Surrogate-model predictions

Formula  Space group  Case  Method  Result
orthorhombic Si2N2O  -  Cl on N's site next to Ga on N's site  ML-predicted HSE06  binding energy for Cl_N(0) + Ga_N(-1) → Cl_N–Ga_N(-1) 0.95 eV
zinc-blende BAs  -  interstitial F next to interstitial O  ML-estimated HSE06  binding energy evaluated at the valence band's top 0.74 eV
litharge-type SnO  -  one Y atom in place of a host Sn atom adjacent to an extra Cu atom between lattice sites  ML-predicted HSE06  pair binding energy for a Fermi level at the conduction band's bottom -0.12 eV
monoclinic HfO2  -  nearest-neighbour pair of the Cu interstitial and a single W atom replacing Hf  ML-predicted HSE06  binding energy of the complex formed via W_Hf(-1) + Cu_i(-1) → W_Hf–Cu_i(-2) 0.69 eV
wurtzite BeO  P63mc  nearest-neighbor pair of zinc at a beryllium site and scandium replacing a beryllium atom  ML-estimated HSE06  energy lowering upon pairing, Sc_Be(+1) + Zn_Be(0) → Sc_Be–Zn_Be(+1) 0.04 eV
zinc-blende InP  F-43m  complex of an Al_In substitution and P on the In site  surrogate HSE06  energy lowering upon pairing, Al_In(0) + P_In(+2) → Al_In–P_In(+2) -0.03 eV
hexagonal La2O3  -  As_La-B_La complex  ML-estimated HSE06  binding energy (positive if they attract) (between neutral defects) 0.74 eV
tungstenite (WS2)  P63/mmc  complex of phosphorus substituting for sulfur and a V_S vacancy  ML-estimated HSE06  binding energy of the pair in charge state 0 0.19 eV